A fitted model's guesses (not simulated directly):

ML-r²SCAN+rVV10 with HSE06 band edges run on In(101) on Bi2O3(−101) (bismite structure) finished: electron barrier = 1.2 eV
ML-hybrid DFT (HSE06) run on MnV3Cl8 (P-3m1), (01-11) surface, from the bulk band edges finished: ionization energy = 6.4 eV
ML-DFT (r2SCAN) run on NbSi₃ on an a-Al₂O₃ substrate (remark: a learned potential made the glass; this method failed a lab check) finished: effective work function = 4.1 eV
ML-DFT (r2SCAN) run on SZn₂Ge₂ (I4/mmm), neutral Zn monovacancy (V_{Zn}), zinc-rich environment finished: formation energy = 0.2 eV